Calculated results with some random noise added

| formula | space group | case | theory | remark | result |
|---|---|---|---|---|---|
| monoclinic HfO2 | P21/c | Ta on the Hf sublattice directly beside S occupying one O site | approximate HSE06 | a level of S_O–Ta_Hf may be missing | binding energy (positive if they attract) (S_O(+2) + Ta_Hf(+1) → S_O–Ta_Hf(+3)) -0.46 eV |
| α-Al2O3 | R-3c | Y at a site normally held by Al next to substitutional Ti on the Al site | approximate HSE06 | - | complex binding energy for total charge -1 0.53 eV |
| 4H-SiC | - | F on C's site next to Ga on Si's site | approximate HSE06 | - | pair binding energy (F_C(+3) + Ga_Si(-1) → F_C–Ga_Si(+2)) 2.66 eV |
| monoclinic ZrO2 | - | complex of a vacant O site and a H_i interstitial | approximate HSE06 | the atom fills the vacancy | energy released by the reaction v_O(0) + H_i(+1) → v_O–H_i(+1) 2.46 eV |
| HfZrO4 | Pc | F on O's site next to F on O's site, an ordered alloy | approximate HSE06 | - | binding energy of the -2 complex 0.29 eV |
| wurtzite GaN | P63mc | Cd at a site normally held by Ga and Al on the Ga sublattice on neighbouring sites | approximate HSE06 | - | complex binding energy with E_F at the conduction band's bottom -0.1 eV |